Please note that all values here are machine-learned estimates of the indicated method's results, not actual calculations or measurements. Some random noise has been added.

For the relaxed interfacial work of separation of Ta(110) bonded to BaO-ended cubic perovskite-type BaTiO3(001) with C at an areal density of 3.2 nm^-2 in between (remark: not checked against measurements), ML-predicted r2SCAN yields 0.79 J/m2.
Modelling In(101) bonded to baddeleyite-type ZrO2(111) with F at 0.38 monolayer coverage in between (remark: not checked against measurements) with ML-predicted r2SCAN, one finds that the separation energy per unit area (after relaxation, impurity kept on the side that minimizes the energy) is 1.0 J/m2.
For the interfacial work of separation of the W(110)/N-ended TaN(11-21) (ε-TaN structure) junction incorporating B at a coverage of 0.35 ML (remark: this method has passed no lab check, and failed one on pairs that react), ML-predicted r2SCAN+rVV10 yields about 3.9 J/m2.
Modelling the CuPd(110)/Hf-ended orthorhombic perovskite-type SrHfO3(101) interface with 8.3 atoms of Zr per square nanometre (remark: this method failed a lab check: a work of adhesion's change between two substrates) with ML-predicted r2SCAN+rVV10, one finds that the relaxed adhesion energy (work per area to split the interface, minimized over which surface keeps the impurity) is about 2.8 J/m2.
The short answer is that the ML-predicted r2SCAN relaxed adhesion energy (work per area to split the interface, minimized over which surface keeps the impurity) for the Mo(110)/HfO2(111) (baddeleyite structure) interface after the addition of 10.3 atoms of N per square nanometre (remark: not checked against measurements) is 0.3 J/m².
In the ML-predicted r2SCAN description of the Bi(0001)-on-Fe2P-type Pd2Si(0001) interface carrying B at 1.89 monolayer coverage (remark: not checked against measurements), the relaxed work of separation (impurity left on the energetically preferred surface) is about 0.59 J/m².
Next is the Cu(111)/monoclinic tungsten trioxide-type WO3(010) interface after the addition of Si at an areal density of 6.3 nm^-2 (remark: this method failed a lab check: a work of adhesion's change between two substrates), where ML-predicted r2SCAN+rVV10 puts the relaxed adhesion energy (work per area to split the interface, minimized over which surface keeps the impurity) at 1.0 J/m².
For a system consisting of the In(101)-on-tetragonal zirconia-type ZrO2(001) interface carrying 2.9 F atoms per square nanometre (remark: this method failed a lab check: a work of adhesion's change between two substrates), the ML-predicted r2SCAN+rVV10 interfacial work of separation is 0.9 J/m2.
